Estimated by a model fitted to DFT

1. c-elemental silicon, Li interstitial adjacent to B at a substitutional site: surrogate HSE binding energy Eb (energy cost of separating the pair) for neutral pair from neutral constituents 1.48 eV
2. α-Al2O3 [R-3c], N on O's site next to Sn on Al's site: ML-estimated HSE binding energy Eb (energy cost of separating the pair) for neutral pair from neutral constituents 4.26 eV
3. 2H-moly disulfide, C substitutional on S adjacent to a B substitutional on Mo: surrogate HSE binding energy Eb (energy cost of separating the pair) for neutral pair from neutral constituents 1.04 eV
4. wurtzite zinc monoxide, Li interstitial adjacent to a Ge substitutional on Zn: ML-predicted HSE binding energy Eb (energy cost of separating the pair) for n-type limit, EF = Ec 0.09 eV